These calculated values have been blurred a little, so none is exact

We ran approximate HSE06 on a complex of fluorine at an oxygen site and substitutional titanium on the hafnium sublattice in polar orthorhombic HfO2 and found that its transition level above valence band (+1/0) is 3.16 eV.